Rough figures, taken from calculations and perturbed at random.

For a film of YCo₅ on Si (001) (remark: this method failed its lab check), we find the approximate r2SCAN with HSE06 band edges Φ_Bp to be about 0.92 eV.
The entry for a film of PdCu on AlGaN₂ (0001) (remark: this method failed its lab check) records the approximate r2SCAN with HSE06 band edges Φ_Bp as 2.0 eV.
The entry for a-ZrO₂ with a crystalline Zr₃AlN₄ metal gate (remark: a learned potential made the glass; doubtful) records the approximate r2SCAN with HSE06 band edges Φ_Bp as 2.87 eV.
For the Φ_Bp of a film of ScZn on α-Ga₂O₃ (0001) (remark: this method failed its lab check), approximate r2SCAN with HSE06 band edges yields 4.44 eV.
If you need the Φ_Bp for a film of D03 LaMg₃ (110) on cation-ordered rock-salt Li₃NbO₄ (110) (remark: this method failed a lab check: a barrier's change between two metals on one substrate), approximate r2SCAN+rVV10 with HSE06 band edges gives about 4.8 eV.
Modelling Os on InP(110) (remark: this method failed a lab check: a barrier's change between two contacts on one III–V crystal; this method failed a lab check: a barrier's change between two nitrides or other such compounds on Si or Ge) with approximate r2SCAN with HSE06 band edges, one finds that the Φ_Bp is about 1.26 eV.
Applied to P21/m Pt6Si5(001) on P21/c LaVO4(010) (remark: this method failed a lab check: a barrier's change between two metals on one substrate), approximate r2SCAN+rVV10 with HSE06 band edges gives the Φ_Bp as about 4.58 eV.
